Surrogate-model predictions

| compound | method | remark | work of separation per unit area [J/m²] |
|---|---|---|---|
| Ac(110) (Fm-3m)/BaSe(100) (Fm-3m) junction | ML-r2SCAN+rVV10 | this method failed a lab check: work of separation | 0.6 |
| Pt3Si(110) (C2/m)/Tc(0001) (P6_3/mmc) junction | ML-r2SCAN+rVV10 | - | 4.69 |
| YSi2(11-20) (P6/mmm)/BaCu2S2(100) (Pnma) junction | ML-r2SCAN+rVV10 | this method failed a lab check: work of separation | 1.88 |
| Pm-3m TiIr3(111) on Pm-3m ScRh3(111) | ML-r2SCAN+rVV10 | - | 5.38 |
| Hf3Al3C5(0001) (P6_3/mmc)/BaTiO3(100) (P4mm) junction | ML-r2SCAN+rVV10 | this method failed a lab check: work of separation | 2.75 |
| P63/mmc Zn(0001) on R3m NiS(02-21) | ML-r2SCAN+rVV10 | - | 1.24 |
| LaGa2(0001) (P6/mmm)/DyH2(110) (Fm-3m) junction | ML-r2SCAN+rVV10 | - | 1.61 |
| TiGa3(112) (I4/mmm)/NaMgF3(010) (Pnma) junction | ML-r2SCAN+rVV10 | this method failed a lab check: work of separation | 0.76 |
| Cmc21 BaMgF4(010) on Pnma LaYO3(100) | ML-r2SCAN+rVV10 | - | 1 |
| I4/mcm CuAl2(110) on Fm-3m Pb(100) | ML-r2SCAN+rVV10 | - | 1.29 |
| Pd16S7(110) (I-43m)/HgCdTe2(100) (P-4m2) [zincblende (110)] junction | ML-r2SCAN+rVV10 | this method failed a lab check: work of separation | 1.56 |
| WTe2(001) (Pmn2_1)/TmIn3(110) (Pm-3m) junction | ML-r2SCAN+rVV10 | - | 0.82 |